Formula & Symmetry & Case & Method & Remark & Result \\
\hline
calcium gallate & Fd$\bar{3}$m & - & ML-r²SCAN & - & frequency of the strongest IR mode 352 cm⁻¹ \\
La$_3$PtP$_4$ & Immm & - & ML-r²SCAN & - & ρ·λ 34.5 ×10⁻¹⁶ Ω m² \\
Ra3(SbO4)2 & P-3 & - & ML-r²SCAN & - & atomisation energy per atom 4.74 eV per atom \\
ordered K$_{0.25}$Na$_{0.75}$YbO$_2$ & R$\bar{3}$m & 300 K & ML-r²SCAN & - & LTC along the c-axis 3.47 W/(m·K) \\
ScCo$_2$In & P4/mmm & - & ML-r²SCAN & - & second-order elastic constant C$_{12}$ 66 GPa \\
HoAu$_3$Ga$_7$ & R$\bar{3}$c & - & ML-r²SCAN & - & second-order elastic constant C$_{44}$ 52.1 GPa \\
Sr$_3$PmAlO$_9$ & Ima2 & - & ML-r²SCAN & - & hole DOS effective mass 5.5 m_e \\
Zr$_8$Sc$_9$Bi$_3$C$_7$ & P$\bar{3}$m1 & - & ML-r²SCAN & - & spectral width of the hyperbolic regime 0.000 eV \\
Ir2PtCu4 & I4/mmm & - & ML-r²SCAN & - & ε$_2$ at 1.25 eV excluding the intraband (Drude) term 41.1 \\
erbium aluminum garnet (Er$_3$Al$_5$O$_{12}$) & - & - & ML-r²SCAN & 4f levels left out & predicted slope of the minimum direct gap vs. ln(V/V$_0$) -0.49 eV \\
La$_3$ONS$_2$ & C2/m & - & ML-r²SCAN & - & volumetric mass density 5.25 g/cm^3 \\
Sm$_2$WO$_6$ & P2/c & - & ML-r2SCAN shifted to the HSE06 gap & - & absorption threshold for vertical transitions at α = 10 μm⁻¹ 5.12 eV \\
Ca$_3$Pd$_2$P$_3$ & Cmcm & - & ML-r²SCAN & - & reflectance dip wavelength 595 nm \\
Si$_{12}$H$_{24}$O$_4$ & P2$_1$ & - & ML-r2SCAN + spin-orbit coupling & - & energy separation of the spin-split conduction bands 0.0 meV \\
C$_7$H$_{13}$Cl$_2$Mo$_2$NO$_6$ & P$\bar{1}$ & - & ML-r2SCAN + spin-orbit coupling & - & conduction-band spin-splitting constant α 0.0000 eV Å \\
MgCr2Pd8 & C2/m & - & ML-r²SCAN & - & maximum plasma energy ħω_p 2.70 eV \\
C$_8$H$_{10}$Cu$_2$I$_3$SO$_2$ & P$\bar{1}$ & - & ML-r2SCAN+rVV10 & - & conduction-band density-of-states effective mass 6.9 m_e \\
In$_3$Ga$_3$Fe$_6$SiGe$_2$S$_9$ & P1 & - & ML-r²SCAN & - & Frohlich constant for electrons 0.85 \\
KInH$_4$ & Pnma & - & ML-r2SCAN + spin-orbit coupling & - & valence-band spin-splitting energy 0.00 meV \\
TiGa$_6$Mg & Amm2 & - & ML-r²SCAN & - & density of states at the Fermi level 0.368 per eV per atom \\
NaMn$_3$AlO$_8$ & Cm & - & ML-r2SCAN+U & - & E(VB) − E(VB−1) in the spin channel of the valence-band maximum 0.137 eV \\
Ca$_2$PtAs$_3$ & Fmmm & - & ML-r2SCAN+rVV10 & - & cohesive energy with SOC 4.19 eV per atom \\
Te25Pd3Pt15 & P4bm & - & ML-r²SCAN & - & ε$_2$ at 2 eV excluding the intraband (Drude) term 21.2 \\
Zn$_{10}$H$_2$N$_4$O$_8$Pb$_3$ & C2/c & - & ML-r2SCAN+rVV10 & - & modulus of hydrostatic compression 64 GPa \\